Surrogate-model predictions

La (111) on top of Na2O (111) by surrogate r²SCAN+rVV10 (remark: this method failed a lab check: a work of adhesion's change between two substrates) -> work of separation W_sep 0.9 J/m2
Mo5Si3 (110)/Pt2Si (101) interface by surrogate r²SCAN+rVV10 -> work of separation W_sep 3.5 J/m2
Ni2B (110)/TiSe (10-10) interface by surrogate r²SCAN+rVV10 -> work of separation W_sep 2.6 J/m2
Pt2B (0001)/BaMoO3 (100) interface by surrogate r²SCAN+rVV10 -> work of separation W_sep 1.9 J/m2
LaRh (001)/NiB (111) interface by surrogate r²SCAN+rVV10 -> work of separation W_sep 2.8 J/m2